Estimated by a model fitted to DFT

1. K$_{2}$PdCl$_{4}$ (100) [P4/mmm]/Ba$_{2}$ZnN$_{2}$ (101) [I4/mmm] junction: estimated r2SCAN+rVV10 ideal work of separation 0.69 J/m²
2. ZrH$_{2}$ (112) [I4/mmm]/Ti$_{2}$O (10-10) [P-3m1] junction: estimated r2SCAN+rVV10 ideal work of separation 2.88 J/m²